Ag5VLu6S7Cl14 [Amm2]
functional: ML-r2SCANh
ΔHf: -1.78 eV per atom

Al4Ni5Si4 [P-43m]
functional: ML-r2SCAN
ΔHf: -0.52 eV per atom

MoInPN [P2_1]
functional: ML-r2SCAN+rVV10
ΔHf: -0.37 eV per atom

ZrGeMoO6 [P42nm]
functional: ML-r2SCAN+U
ΔHf: -2.53 eV per atom